These calculated values have been blurred a little, so none is exact

{"formula": "wurtzite GaN", "sg": "P63mc", "case": "interstitial Li beside Mn substituting for Ga", "xc": "approximate HSE06", "pair binding energy for a Fermi level at the valence band's top [eV]": -0.72}
{"formula": "ZrO2", "sg": "P21/c", "case": "migration of interstitial Si, monoclinic, charge +4", "xc": "approximate HSE06", "kinetic barrier to long-range diffusion (within the (1 0 0) plane) [eV]": 2.22}
{"formula": "HfO2", "sg": "Pca21", "case": "Zr occupying one Hf site immediately neighbouring the Mg_Hf substitutional defect", "xc": "approximate HSE06", "remark": "the host may rearrange around Mg_Hf(0)", "binding energy of the pair in charge state 0 [eV]": 0.45}
{"formula": "Sc2O3", "case": "interstitial Zr carrying total charge +2, bixbyite", "xc": "approximate r2SCAN", "kinetic barrier to long-range diffusion (in all three dimensions) [eV]": 1.36}
{"formula": "α-Al2O3", "case": "La_Al substitution beside C replacing an O atom", "xc": "approximate HSE06", "0/-1 ionization level above the VBM [eV]": 5.08}
{"formula": "HfSiO4", "sg": "I41/amd", "case": "interstitial Ru atom with charge +2, zircon-type", "xc": "approximate r2SCAN", "remark": "At the highest saddle the closed shell isn't the lowest electronic state; If the spin changes on the way, to 2 unpaired electrons, the barrier in r2SCAN could be as low as 1.84 eV; If the spin changes on the way, to 2 unpaired electrons, the barrier in HSE06 could be as low as 1.96 eV", "kinetic barrier to long-range diffusion (along [0 0 1]) [eV]": 2.28}